Estimates, from a fitted model

# ML-estimated lattice parameter a [Angstrom]; ML-estimated thermal conductivity κ [W/(m K)]; ML-estimated volume per atom [Å³/atom]; ML-estimated formation enthalpy [eV/atom]
La2CdSe2O2 [P42/nmc]: 4.454 2.53 21.8 -2.6
cerium cadmium silver phosphide CeCdAgP2 [P-3m1]: 4.222 1.78 22.0 -0.77
thallium calcium manganese chloride TlCaMn2Cl7 [Fd-3m]: 10.16 0.80 26.3 -1.8
Na2Ni12P7 [P-6]: 9.40 8.8 12.40 -0.57
calcium yttrium rhodium oxide Ca3YRhO6 [R-3c]: 9.31 2.20 12.72 -2.9
strontium lithium zinc arsenide Sr2LiZnAs2 [P4_2/mnm]: 5.288 1.74 23.6 -1.0
barium rhodium oxide Ba2RhO4 [I4/mmm]: 4.062 3.44 15.49 -2.2
Pr3C2Te6 [I4/mmm]: 7.37 1.29 28.5 -0.9
iron chromium copper sulfide Fe0.82Cr2Cu0.18S4 [F-43m]: 9.92 2.88 17.55 -0.75
zinc nickel molybdenum sulfide ZnNiMo3S8 [P6_3mc]: 6.73 4.01 17.38 -0.8
Hf0.75Ti0.25C0.87 [Fm-3m]: 4.984 29.6 12.56 -1.1
Ba2OsH6 [Fm-3m]: 8.18 2.42 14.42 -0.57
Cs2Al2Au2O7 [P321]: 6.91 2.11 18.55 -1.8
Ti5.061Al0.583Si0.3Ge2.056 [P6_3/mcm]: 7.93 7.0 16.20 -0.66
Ni0.14In0.67Pb0.05Pd2.15Te4 [R-3m]: 6.55 9.4 24.4 -0.37
MnMo2Nd2(AsSe4)6 [R-3]: 10.33 0.94 26.5 -0.48
lithium rhenium chloride Li2ReCl6 [R-3]: 7.30 1.33 21.8 -1.4
praseodymium iron antimonide Pr6FeSb2 [P-62m]: 8.48 1.82 29.3 -0.64
Yb3Si4Ir4 [I-43m]: 8.08 4.51 17.01 -1.0
LiScPHO5 [P4_32_12]: 7.17 2.95 10.27 -2.8
erbium chromium phosphide ErCr6P6 [P6/mmm]: 6.229 4.50 13.61 -0.68
CsW3Br3Cl3.75C0.25 [P31c]: 12.14 0.76 29.1 -1.0
Mg0.8Pb0.2Ti0.4Zr0.6O3 [Pm-3m]: 4.264 2.22 11.42 -3.2
ErSe2BrO4 [P4/mmm]: 6.029 1.93 18.21 -1.8
Ge0.2Sn0.8V4S8 [F-43m]: 10.14 2.05 18.17 -1.0
Zr2Al0.23CPb0.77 [P63/mmc]: 3.438 20.0 17.90 -0.8
calcium iridium arsenide CaIrAs [P6_3/mmc]: 5.401 7.2 19.92 -0.8
La2SrCu1.5Rb0.5O6.03 [I4/mmm]: 3.852 2.59 14.31 -2.7
C2Fe2Sr [P-3m1]: 3.786 7.1 14.08 -0.09
PbPd [Pm-3m]: 4.128 27.4 20.6 -0.35
CrNa2O4Sc [P-3m1]: 3.199 4.39 10.97 -2.7
In2Te2O [R-3m]: 5.346 1.06 27.6 -0.79